Compound; Space group; Method; Predicted band gap [eV]
Ba4Bi2Te; I-42d; ML-GW (G₀W₀@HSE06); 1.78
NiO7Rh2TeZn; C2/c; ML-GW (G₀W₀@r2SCAN); 1.52
AgCoMo2O8; P-3m1; ML-HSE06; 3.41
Ga2GeN4Zn; Pmc2_1; ML-HSE06; 3.02
BiGd6O12; R-3; ML-HSE06; 0.00
NOTa; C2; ML-DD-r2SCANH; 3.15
AsBiI2Li4Sr2; R3m; an ML model of an optimally tuned hybrid with spin-orbit coupling; 1.87
Ba3O5Zn2; Pbcn; ML-HSE06; 3.76
Br8H2PuRb; P-1; ML-HSE06; 1.65
Cu3In3O8; P2_1/c; ML-HSEsol; 1.84
K2PtI2Br4; I4/mmm; ML-HSE06; 1.33
La2Nb2N3; C2/m; ML-HSE06; 0.00
N5Ru2Zr8; P4/nmm; ML-HSE06; 0.00
Al2C5In3Li5; P-1; ML-DD-r2SCANH; 1.31
LuNa3Sb2; P-3m1; ML-HSE06; 0.58
Mn3WO6; R3; ML-HSE06; 2.88
C6H12CrN2O8; F222; ML-HSE06; 4.56
MgB2H18C26; P6_3cm; ML-HSEsol; 3.70
Ca3Cl10Cs2Rb2; C2; ML-G0W0 with spin-orbit coupling; 8.22
CdLi2Te4Ti; I-42m; ML-G0W0 with spin-orbit coupling; 1.92
AsHNNaO2; R3; ML-HSE06; 5.41
Ba2O21Re6Se2; C2/m; ML-HSE06; 3.02
CeNi4P3; P4/mmm; ML-HSE06; 0.00
Na6O10ReSe; Cm; ML-GW (G₀W₀@r2SCAN); 3.46
As2S3SnY6; C2/m; ML-HSE06; 0.00
Cs2CuTe2; P-3m1; ML-HSE06; 0.10
Br3C5ClCuN2O4; Pm; ML-HSE06; 2.83
Cd16Zn8TeSe16O7; Pm; ML-HSEsol; 1.16
H3I5Rb6Si; P3m1; ML-HSE06; 3.87
K8OS3; Pm-3m; ML-HSE06; 2.90
C14H11CrPO2; P-1; ML-HSE06; 3.89
As3BaGa4; I-42m; ML-HSE06; 0.00